Estimates, from a fitted model

# ML-estimated melting point [K]; ML-estimated polycrystalline bulk modulus [gigapascals]; ML-estimated formation enthalpy [eV/atom]; ML-estimated thermal conductivity κ [W/(m K)]; ML-estimated volume per atom V₀ [Å³ per atom]
tin(IV) chloride: 290, 8.1, -1.07, 1.3, 31.7
Au2NaY3Zn6: 1258, 77, -0.49, 17, 19.49
PScSe6Sr2: 1259, 41.6, -1.47, 0.9, 26.0
Sn7W3: 1425, 114, 0.08, 8, 20.9
magnesium germanium phosphide: 1318, 71, -0.41, 21, 21.9
As3PtSe10Yb9: 1719, 72, -1.67, 0.9, 23.8
In4Pd: 616, 62, -0.30, 26, 23.2
CrIn4PdPt15: 1636, 231, -0.38, 15, 15.66
Zn0.25Eu0.75CdGeSe4: 1130, 39.7, -0.95, 0.9, 26.7
Nb0.7Cr2.3: 2040, 224, 0.00, 31, 13.44
CaFe2OS2: 1458, 65, -1.45, 2.3, 17.45
ClCsI6Zn3: 691, 12.6, -1.04, 0.43, 38.5
Li0.5Ge0.9Zr0.1Pb1.75S4: 1020, 33.5, -0.64, 0.62, 23.9
RbSrBr3: 966, 17.3, -2.32, 0.8, 37.5
I3KSr: 807, 14.5, -1.85, 0.66, 42.9
CaSb [Pm-3m]: 1517, 42.1, -1.02, 2.1, 31.3
AuCl10GaS: 332, 9.7, -0.71, 0.75, 27.7
Cs2KSb: 843, 13.9, -0.54, 0.53, 44.2
PdRe3: 2575, 320, -0.10, 49, 14.60
Hg2Sb [P-3m1, #164]: 478, 38.8, 0.02, 9, 26.5
As2CeCu2: 1437, 82, -0.74, 3.7, 18.57
F: 78.0, 4.01, -0.22, 2.3, 15.15
ferric iodide: 619, 12.8, -0.30, 1.1, 35.6
La6Mg9Cr2Si19: 1430, 80, -0.45, 2.0, 19.68
EuSI: 1308, 30.4, -1.90, 1.5, 30.8
S6ScSr2V: 1477, 65, -1.82, 0.9, 21.6
Ca0.2Sr0.8F2: 1568, 73, -4.22, 3.6, 15.52
gallium(I) oxide: 828, 64, -1.06, 18, 15.35
C2O7Tb2: 1534, 117, -2.79, 2.0, 11.60
Br3Cl6K3PPr: 726, 17.7, -1.83, 0.47, 30.0
PPtRh2: 1561, 245, -0.53, 18, 13.60
AgO7ReW: 939, 57, -1.59, 1.2, 13.77